Machine-learning estimates for possibly hypothetical materials (not calculations):

formula	symmetry	method	remark	result
Ta3Au on Si(111), with segregated Ge	-	ML-r2SCAN with HSE06 band edges	this method failed a lab check	electron barrier 0.42 eV
AgBr	Cmcm	ML-r²SCAN	-	predicted band gap 1.06 eV
LaGa2 on AlGaN2(000-1)	-	ML-r2SCAN with HSE06 band edges	this method failed a lab check	electron barrier 2.10 eV
amorphous Si88P12 oxynitride with 42% N	-	ML-r²SCAN	a learned potential made the glass	static dielectric constant 5.71